ML-r2SCAN+rVV10 gives ThGe (100)/AlGa3N4 (010) [wurtzite (11-20)] (remark: this method failed a lab check) an ideal work of separation of 1.65 J/m2.

ML-r2SCAN+rVV10 predicts that Pm-3m TlCl(110) on Cmcm Hf3AlN(001) (remark: this method failed a lab check) has an ideal work of separation of 1.64 J/m2.